Machine-learning estimates for known or invented materials:

Crystal; Symmetry; Theory; Bulk modulus [GPa]
PPd2Au3Se2; Pmn21, orthorhombic; ML-r2SCAN; 85
KBS4O14; Cc, monoclinic; ML-r2SCAN; 18
Ba3CaHf2Zr2O12; Pnma, orthorhombic; ML-r2SCAN+rVV10; 169
Tb2Al3Ag3Hg6S15; P1, triclinic; ML-r2SCAN+rVV10; 57
BaPdO3; Pnma, orthorhombic; ML-r2SCAN+U; 78
Zr6In3Sb6Se16; Imma, orthorhombic; ML-r2SCAN; 47
La2YSc3Te9; C2/c, monoclinic; ML-r2SCAN; 39
Y2Ho2MnInOs6; R-3m; ML-r2SCAN; 172